At the ML-r²SCAN+rVV10 shifted to the HSE06 gap level, C3H16As2N2O8 [C2/c] shows an optical absorption edge at 1 μm⁻¹ (direct transitions only) of 6.74 eV.
According to ML-r²SCAN+U shifted to the HSE06 gap, Ca30FeAlO32 [P4/mmm] has an optical absorption edge at 1 μm⁻¹ (direct transitions only) of 4.04 eV.